Estimates from a network trained on simulations for possibly hypothetical materials

| compound | space group | case | method | migration barrier [eV] |
|---|---|---|---|---|
| barium metagermanate | #221 | Ba_{i} diffusion, ion charge: 2, path: the easiest | ML-HSE06 on a learned potential's paths | 0.61 |
| Pt5ScZn4 | #123 | Pt_{i} diffusion, path: the easiest | ML-r2SCAN on a learned potential's paths | 0.54 |
| Ba3SrTa2O9 | #194 | vacancy-mediated Ba self-diffusion, ion charge: 2, path: the easiest | ML-HSE06 on a learned potential's paths | 1.92 |
| In5Te | #65 | Te_{i} diffusion, path: the easiest | ML-r2SCAN+rVV10 on a learned potential's paths | 0.31 |
| bixbyite gallium sesquioxide | - | Ga_{i} diffusion, ion charge: 3, path: the easiest | ML-HSE06 on a learned potential's paths | 1.26 |
| bixbyite neodymium sesquioxide | - | vacancy-mediated O self-diffusion, ion charge: -2, path: the easiest | ML-HSE06 on a learned potential's paths | 0.85 |
| Sn(NO3)2 | P-3m1 | Sn migration by the vacancy mechanism, charge: 1, path: the easiest | ML-HSE06 on a learned potential's paths | 1.60 |
| Ag2AlBS4 | #82 | vacancy-mediated S self-diffusion, ion charge: -2, path: the easiest | ML-r2SCAN on a learned potential's paths | 0.91 |
| Rh2PdGe2 | #127 | vacancy-mediated Rh self-diffusion, path: the easiest | ML-r2SCAN on a learned potential's paths | 1.85 |
| HfO2 | Pca21 | O migration by the vacancy mechanism, charge: -2, path: the easiest | ML-r2SCAN on a learned potential's paths | 0.62 |
| BaAl2O4 | P21/m | O migration by the vacancy mechanism, charge: -2, path: the easiest | ML-HSE06 on a learned potential's paths | 0.77 |
| Tl3CrBr6 | #14 | Tl_{i} diffusion, ion charge: 1, path: the easiest | ML-r2SCAN+U+rVV10 on a learned potential's paths | 0.37 |
| Nd3S4 | P1 | S migration by the vacancy mechanism, path: the easiest | ML-r2SCAN on a learned potential's paths | 1.42 |
| Nb6SI9 | P-1 | Nb migration by the vacancy mechanism, charge: 2, path: the easiest | ML-HSE06 on a learned potential's paths | 1.77 |
| dimagnesium germanide | #225 | vacancy-mediated Mg self-diffusion, ion charge: 2, path: the easiest | ML-r2SCAN on a learned potential's paths | 0.51 |
| NaLiNb2O4 | #164 | Na_{i} diffusion, ion charge: 1, path: the easiest | ML-r2SCAN on a learned potential's paths | 0.34 |
| barium magnesium tetrafluoride | #36 | F_{i} diffusion, ion charge: -1, path: the easiest | ML-HSE06 on a learned potential's paths | 0.17 |
| ordered Hg0.5Zn0.5Te | #115 | Te_{i} diffusion, path: the easiest | ML-r2SCAN+rVV10 on a learned potential's paths | 0.13 |
| lithium triniobate | #15 | Li_{i} diffusion, ion charge: 1, path: the easiest | ML-HSE06 on a learned potential's paths | 0.60 |
| Sm2ZnNiO6 | #14 | vacancy-mediated O self-diffusion, ion charge: -2, path: the easiest | ML-r2SCAN on a learned potential's paths | 0.93 |
| Mg2CdTeS2 | #36 | vacancy-mediated Mg self-diffusion, ion charge: 2, path: the easiest | ML-r2SCAN+rVV10 on a learned potential's paths | 0.71 |
| CsB4C2N3 | #7 | vacancy-mediated N self-diffusion, ion charge: -3, path: the easiest | ML-r2SCAN on a learned potential's paths | 2.27 |
| NaInSe2 | I-42d | Na migration by the interstitial mechanism, charge: 1, path: the easiest | ML-HSE06 on a learned potential's paths | 0.19 |
| Zn2Ta8O21 | #12 | vacancy-mediated Zn self-diffusion, ion charge: 1, path: the easiest | ML-HSE06 on a learned potential's paths | 1.25 |